Surrogate-model predictions

Crystal  Space group  System  Method  Remark  Result
Ge2As2S7  Pc  -  ML-r²SCAN, without spin-orbit coupling, over all directions  -  effective mass of electrons 1.06 m0
amorphous Ge37In19S29Te15  -  -  ML-r2SCAN  a learned potential made the glass  static relative permittivity 28.0
FrNaPo  P4  N on Fr's site  ML-r²SCAN with HSE06 band edges  further charges may be stable  trap level Et − Ev (0/1-) 1.57 eV
K10Mg2Cd3P10  P21  -  ML-r²SCAN and r²SCAN+rVV10  -  static εr 10.7
RuSe  P4/nmm  -  ML-r²SCAN+rVV10  -  estimated band gap Eg 0.00 eV
MgRa4O10  P-1  -  ML-r²SCAN+U and HSE06  -  static εr 15.8
SrY2O4  Cmcm  (130) surface  ML-RPBE  -  E_ads of OOH (RPBE) 3.83 eV
CuSeO3  P-1  F on O's site  ML-r²SCAN+rVV10 with HSE06 band edges  further charges may be stable  trap level Et − Ev (0/1-) 2.56 eV